Estimates for ideal, clean interfaces

ML-predicted r2SCAN+rVV10 run on P63/mmc MnAs(10-10) on P-3m1 La2O3(01-11) (remark: this method failed a lab check: work of separation) finished: work of separation = 0.78 J/m2
ML-predicted r2SCAN+rVV10 run on Cu2HgSiTe4(001) (I-42m) covered by WC(10-10) (P-6m2) (remark: this method failed a lab check: work of separation) finished: work of separation = 1.14 J/m2
ML-predicted r2SCAN+rVV10 run on Pm-3n Nb3Pt(110) on P6/mmm HfB2(10-11) finished: work of separation = 4.51 J/m2
ML-predicted r2SCAN+rVV10 run on ScNiBi(110) (F-43m) covered by WC(10-10) (P-6m2) (remark: this method failed a lab check: work of separation) finished: work of separation = 2.85 J/m2
ML-predicted r2SCAN+rVV10 run on YCu5(0001) (P6/mmm) covered by MgB2(10-11) (P6/mmm) finished: work of separation = 2.8 J/m2
ML-predicted r2SCAN+rVV10 run on FeAs2(010) (Pnnm) covered by SrMg(110) (Pm-3m) (remark: this method failed a lab check: work of separation) finished: work of separation = 1.7 J/m2
ML-predicted r2SCAN+rVV10 run on YCu5(0001) (P6/mmm) covered by Pd3Sn(111) (Pm-3m) finished: work of separation = 3.48 J/m2
ML-predicted r2SCAN+rVV10 run on Ca3WO6(001) (P2_1/c) covered by Al2O3(100) (C2/m) finished: work of separation = 1.48 J/m2
ML-predicted r2SCAN+rVV10 run on TiAl(101) (P4/mmm) covered by LaCuO3(10-14) (R-3c) finished: work of separation = 5.86 J/m2
ML-predicted r2SCAN+rVV10 run on InOF(011) (Fddd) covered by Pt5Se4(001) (P2_1/c) (remark: this method failed a lab check: work of separation) finished: work of separation = 0.62 J/m2
ML-predicted r2SCAN+rVV10 run on Fm-3m LiBr(100) on F-43m CdSe(100) finished: work of separation = 0.25 J/m2
ML-predicted r2SCAN+rVV10 run on CoAsS(010) (Pca2_1) covered by SrRuO3(010) (Pnma) (remark: this method failed a lab check: work of separation) finished: work of separation = 1.76 J/m2
ML-predicted r2SCAN+rVV10 run on CdTe(111)A (F-43m) covered by Cd(0001) (P6_3/mmc) (remark: this method failed a lab check: work of separation) finished: work of separation = 0.5 J/m2
ML-predicted r2SCAN+rVV10 run on Sn(100) bonded to ZrO2(−111) (baddeleyite structure) (remark: this method failed a lab check: a work of adhesion's change between two substrates) finished: work of separation = 0.56 J/m2
ML-predicted r2SCAN+rVV10 run on SrIn2P2(0001) (P6_3/mmc) covered by YGe(001) (Cmcm) (remark: this method failed a lab check: work of separation) finished: work of separation = 1.62 J/m2
ML-predicted r2SCAN+rVV10 run on PtIn2(111) (Fm-3m) covered by CoGa3(111) (P4_2/mnm) finished: work of separation = 1.76 J/m2